These calculated values have been blurred a little, so none is exact

With approximate HSE06, we obtain for an empty O lattice site in the first coordination shell of substitutional Zr on the Hf site in ferroelectric orthorhombic HfO2 a -1/-2 level, VBM-referenced of 5.66 eV.